Machine-learning estimates, not calculations

Calculations on ZrTe3(001) (P21/m) with a PdTe2(0001) (P-3m1) overlayer with ML-predicted r²SCAN+rVV10 yield a work of separation of 0.4 J/m².